These calculated values have been blurred a little, so none is exact

{"compound": "hexagonal GaN", "system": "O atom occupying a N lattice site adjacent to a S atom occupying a N lattice site", "method": "approximate DFT-HSE06", "Eb ((O_N-S_N)^+2 formed from O_N^+1 + S_N^+1, energy released on pairing) [eV]": 0.13}